{"compound": "Mg2ScO2(LaO3)", "space_group": "Pbam", "method": "ML-r2SCAN shifted to the HSE06 gap", "direct absorption edge (α = 1 μm⁻¹) [eV]": 5.82}
{"compound": "TlMoO2F3", "space_group": "Imma", "method": "ML-DFT (r2SCAN)", "transverse sound velocity [km/s]": 1.46}